At the ML-r2SCAN level, scandium uranium oxide (Sc2UO6) [P4_2/mnm, No. 136] shows a bulk modulus of 176 GPa.
According to ML-HSE06, La incorporated on the Ca sublattice in calcium titanium oxide (CaTi2O5) [Pbam, No. 55] (remark: further charges may be stable) has a transition level above valence band (+1/0) of 3.86 eV.
At the ML-r2SCAN level, Ca at infinite dilution in bcc Nb shows a heat of solution from its element of 2.32 eV.
At the ML-r2SCAN+rVV10 level, amorphous SnO2–In2O3–SiO2 (64 mol% SnO2, 14.3 mol% In2O3, 21.7 mol% SiO2) (remark: a learned potential made the glass) shows a density of 5.87 g/cm³.
At the ML-r2SCAN+rVV10 level, the InTaO4(−111)–Zn(0001) interface (remark: this method failed a lab check) shows a work of separation of 0.67 J/m².
According to ML-r2SCAN with hybrid band edges, amorphous Si0.7Mg0.3O1.03N0.44 on 4H-SiC (remark: a learned potential made the glass; this method failed a lab check) has an electron barrier of 1.93 eV.
At the ML-r2SCAN+rVV10 with HSE06 band edges level, Sb2AsS2(20-1) (C2/m) with a HfN(100) (Fm-3m) overlayer (remark: this method failed a lab check) shows an electron barrier of 0.17 eV.
According to ML-HSE06 with spin–orbit coupling, the Ga0.4375In0.5625P/Ga0.6875In0.3125As heterojunction, strained to In0.625Al0.375As (001) (remark: this method failed a lab check) has an electron barrier from the first layer into the second of -0.44 eV.